Output of a DFT surrogate for possibly hypothetical materials (not simulated directly).

Zr3O in P6322
functional: ML-r2SCAN
bulk elastic modulus: 140 GPa

Y$_{3}$SbP$_{2}$ in P$\bar{3}$m1, #164
functional: ML-r2SCAN
bulk elastic modulus: 80 GPa

Sc$_{4}$O$_{4}$N in R$\bar{3}$m, #166
functional: ML-r2SCAN
bulk elastic modulus: 167 GPa

Y$_{4}$Zr$_{3}$Ag$_{3}$Bi$_{6}$ in P4/mmm, #123
functional: ML-r2SCAN
bulk elastic modulus: 76 GPa

ScTiCo$_{4}$Ni$_{4}$B$_{4}$ in Amm2, #38
functional: ML-r2SCAN
bulk elastic modulus: 231 GPa

double perovskite Ca$_{2}$InOsO$_{6}$
functional: ML-r2SCAN
bulk elastic modulus: 168 GPa

K$_{2}$La$_{3}$LuB$_{2}$O$_{10}$ in P3, #143
functional: ML-r²SCAN+rVV10
bulk elastic modulus: 109 GPa

Sc$_{2}$TcCu in Pmma, #51
functional: ML-r2SCAN
bulk elastic modulus: 109 GPa